| compound | space group | system | method | remark | result |
|---|---|---|---|---|---|
| Ba$_{11}$SrSe$_6$S$_6$ | P2$_1$ | - | ML-r²SCAN and r²SCAN+rVV10 | - | static ε$_r$ 12 |
| interface between Pt (111) and α-cristobalite-type SiO$_2$ (001) | - | - | ML-r²SCAN+rVV10 with HSE06 band edges | - | Schottky barrier to the conduction band 4.1 eV |
| interface of In$_{0.75}$Ga$_{0.25}$As$_{0.75}$Sb$_{0.25}$ with Hg$_{0.125}$Cd$_{0.875}$S$_{0.0625}$Se$_{0.875}$Te$_{0.0625}$, (110) orientation, at the in-plane lattice constant of InAs$_{0.9375}$Sb$_{0.0625}$ | - | - | ML-HSE06 + SOC | this method failed a lab check | electron barrier from In$_{0.75}$Ga$_{0.25}$As$_{0.75}$Sb$_{0.25}$ into Hg$_{0.125}$Cd$_{0.875}$S$_{0.0625}$Se$_{0.875}$Te$_{0.0625}$ 0.1 eV |
| Ca$_3$TlBiSe$_6$ | P-4 | - | ML-r²SCAN+rVV10 | - | average electron effective mass 0.4 m_0 |
| BSiS3 | P-31m | B and S on each other's sites, charge: 0 | ML-r²SCAN+rVV10 | - | defect formation energy E$_{form}$ of a closely spaced antisite pair 4.8 eV |
| BaLaTe2F | P1 | - | ML-HSE06 | - | predicted band gap 1.9 eV |
| interface of InAsP (31.25% P) with In$_{0.5}$Al$_{0.5}$As$_{0.625}$Sb$_{0.375}$, (001) orientation, at the in-plane lattice constant of InP | - | - | ML-HSE06 + SOC | this method failed a lab check | hole barrier from InAs$_{0.6875}$P$_{0.3125}$ into In$_{0.5}$Al$_{0.5}$As$_{0.625}$Sb$_{0.375}$ -0.3 eV |
| a-Zr$_{0.6}$Hf$_{0.4}$O$_2$/SiGe$_3$ interface | - | - | ML-r²SCAN with hybrid band edges | a learned potential made the glass; this method failed a lab check | electron barrier height 2.0 eV |
| interface between Co (0001) and NbB (111) | - | - | ML-r²SCAN+rVV10 | this method failed a lab check | separation work 4.5 J/m2 |
| Ti$_2$Al$_5$ | P4/mbm | - | ML-r2SCAN | - | B$_0$ 112 GPa |
| La$_2$MnIn$_8$ | P4/mmm | - | ML-r2SCAN | - | unscreened plasma frequency 3.6 eV |
| glassy 45.2B$_2$O$_3$-38.7SrO-16.1Nb$_2$O$_5$ (mol%) | - | - | ML-r2SCAN | a learned potential made the glass | DC dielectric constant 9 |
| interface of Sr$_{0.5}$Pb$_{0.5}$Zr$_{0.75}$Hf$_{0.25}$O$_3$ with KTa$_{0.5}$Nb$_{0.5}$O$_3$, (001) orientation, at the in-plane lattice constant of NdScO$_3$ | - | - | an ML model of a dielectric-dependent hybrid + SOC | this method failed a lab check | electron barrier from Sr$_{0.5}$Pb$_{0.5}$Zr$_{0.75}$Hf$_{0.25}$O$_3$ into KTa$_{0.5}$Nb$_{0.5}$O$_3$ -1.8 eV |
| ML WSi$_2$N$_4$ contacted by Td-MoTe$_2$ | - | - | ML-r²SCAN+rVV10 | - | unrelaxed work of separation W$_{sep}$ 0.3 J/m2 |
| NaBiCl$_4$ | C2/c | - | ML-r²SCAN+rVV10 | - | average electron effective mass 2.0 m_0 |
| interface of GaAsSb (31.25% Sb) with Al$_{0.5}$Ga$_{0.5}$As$_{0.8125}$Sb$_{0.1875}$, (001) orientation, at the in-plane lattice constant of GaAs$_{0.5625}$P$_{0.4375}$ | - | - | ML-HSE06 + SOC | this method failed a lab check | hole barrier from GaAs$_{0.6875}$Sb$_{0.3125}$ into Al$_{0.5}$Ga$_{0.5}$As$_{0.8125}$Sb$_{0.1875}$ 0.4 eV |